Source of all values: a machine-learned model estimating the named method's output, not calculations or measurements. Some random noise has been added.

For an interstitial Cl atom at the MoSi2/Ge(001) interface (remark: an idealized interface), we find the surrogate DFT (r2SCAN) segregation energy (minimum dopant energy over interface sites minus its energy within the semiconductor) to be -2.7 eV.
For reference, the surrogate DFT (r2SCAN) segregation energy per atom (most stable interface position minus a position inside the semiconductor) for the Cr/SiGe(001) interface with As on the Si sublattice (remark: an idealized interface) is -1.4 eV.
For the interface segregation energy (lowest-energy interface site minus semiconductor bulk site) for a single Ti interstitial at the interface between Cr and SiGe(110) (remark: an idealized interface), the surrogate DFT (r2SCAN) value is -2.3 eV.
At the surrogate DFT (r2SCAN) level, the segregation energy (energy change on moving the dopant from inside the semiconductor to its most stable interface site) for substitutional Mg located at the Si(110)/Nb3Sn boundary (remark: an idealized interface) is -2.8 eV.
The surrogate DFT (r2SCAN) interfacial dopant segregation energy for one Pd atom in an interstitial position in the interfacial region of Bi/Si(111) (remark: an idealized interface) is about -1.1 eV.
The surrogate DFT (r2SCAN) functional places the energy of segregation (dopant at the optimal interface site minus dopant in the semiconductor) for Y5Si3 on Ge(001) with Co at an interstitial site at the interface (remark: an idealized interface) at about -2.5 eV.
The surrogate DFT (r2SCAN) segregation energy (energy change on moving the dopant from inside the semiconductor to its most stable interface site) for a substitutional Sn atom at the Si(110) face beneath a layer of Be5Au (relaxed from COD 1510596) (remark: an idealized interface) is about 0.07 eV.
[surrogate DFT (r2SCAN)] The interface segregation energy (referenced to the dopant inside the semiconductor, negative if the best interface site attracts it) for the Sb-on-Si substitution placed at the PtGa2 (fluorite type)-on-Si(111) interface (remark: an idealized interface) is -0.8 eV.
For the energy of segregation (dopant at the optimal interface site minus dopant in the semiconductor) of one Co atom in an interstitial position at an interface site in the Sc/Ge(110) stack (remark: an idealized interface), surrogate DFT (r2SCAN) yields -1.75 eV.
The surrogate DFT (r2SCAN) number for the best-site segregation energy of N at a site normally held by Si at the interface of Si(001) with an overlayer of Pt3In (relaxed from COD 9009698) (remark: an idealized interface) is about -2.69 eV.
For Te occupying one Si site at an interface site in the Hf5Ge3/SiGe(110) stack (remark: an idealized interface), the segregation energy per atom (most stable interface position minus a position inside the semiconductor) expected from surrogate DFT (r2SCAN) is about -1.60 eV.
